Estimates, from a fitted model

# ML-estimated total thermal conductivity [W/(m K)]
NbNaGeS5 = 1.34
AuTlSe = 0.53
Gd2SiO5 = 2.73
La3BiSe5O10 = 1.27
CuCo0.63Sn1.37S4 = 1.10
Ti2La4Sb2Se4O9 = 1.63
Ba3La2Co4O12 = 2.32
BeAl1.97Cr0.03O4 = 26.8
MnNd1.97Gd0.03O4 = 2.57
Cs3Bi1.2Tb0.8I6Cl3 = 0.210
SnMgP2 = 7.8
CrCu0.97Ni0.03S2 = 1.09
SrSe3 = 1.16
Ga2Si2Te6Mo2S3 = 1.46
ZnO0.9S0.1 = 11.2
PrAgTe2 = 0.89
ZnZrN2 = 7.4
Na2TePbO6 = 2.91
Li2BaSiSe4 = 1.44
TlH3 = 3.28
CuBiTe2 = 1.03
Mo3NaYO8 = 4.20
TbSbPt = 3.00
Cs4ICl3 = 0.76
Bi3TbCa4O10 = 1.29
CuHoP2 = 24.0
Pb0.73Sn0.27S = 0.66
IF = 1.21
CoTlNb = 7.2
P4N6O0.9S0.1 = 13.7
H6MoSO4 = 1.83
SrCdAs2 = 1.27